Estimated by a model fitted to DFT

When Cmcm YGe(010) on R-3m RbTbSe2(10-11) is calculated with surrogate r²SCAN+rVV10 (remark: this method failed a lab check: work of separation), the work of separation (WoS) is 0.73 J/m².